# Estimates from a network trained on simulations for real and hypothetical materials

With ML-r2SCAN+rVV10, we obtain for the GaSb(110)/In5Cl9(01-12) interface an interfacial dipole of -0.10 eV.

With ML-r2SCAN+rVV10, we obtain for the tetragonal MoO2(100)/GeSe(100) interface an interfacial dipole of 1.30 eV.

With ML-r2SCAN+rVV10, we obtain for the PtSi(011)/VFeSb(110) interface an interfacial dipole of 0.89 eV.

With ML-r2SCAN+rVV10, we obtain for the Ca4As2O(001)/Ba4As2O(001) interface an interfacial dipole of 0.46 eV.